- amorphous Si58Ca16La15B11 oxynitride with 28% N: ML-r2SCAN+rVV10 (remark: a learned potential made the glass) Young's modulus E 88 GPa
- magnesium in copper at 900 K: ML-r²SCAN ΔG_seg (bulk → GB) -0.4 eV
- orthorhombic Y4AuSe2 [Cmcm]: ML-r²SCAN bulk modulus B0 76 GPa
- amorphous silicon phosphorus oxynitride (Si0.88P0.12O0.824N0.824): ML-r2SCAN+rVV10 (remark: a learned potential made the glass) density 2.7 g/cm³
- P-62m TaN(10-11) on Fm-3m LiF(100): ML-r2SCAN+rVV10 (remark: this method failed a lab check) W_sep 0.6 J m⁻²
- monoclinic Zr8Cd8Se3O21(001) surface [C2]: ML-r²SCAN surface energy per unit area 0.8 J m⁻²
- cubic HfAl [Pm-3m]: ML-r²SCAN mean linear CTE at room temperature 9 10⁻⁶/K
- amorphous Zn0.61Si0.17Ga0.14Sn0.08O1.32: ML-r2SCAN+rVV10 (remark: a learned potential made the glass) density 5.0 g/cm³
- triclinic Al2Si2O7 [P-1]: ML-r²SCAN εs 7
- amorphous SiO2/HfO2 with an oxide layer of 50% La and 50% Tm: ML-r²SCAN (remark: a learned potential made the glass; this method failed a lab check; the HfO2 is largely crystalline) Vth change -0.46 V
- PbSb7Zr8O32 [I-42m]: ML-r²SCAN shear modulus μ 74 GPa
- hexagonal Ag14Sn4Sb2Au(11-20) surface [P-6c2]: ML-RPBE E_ads(S) from RPBE -0.3 eV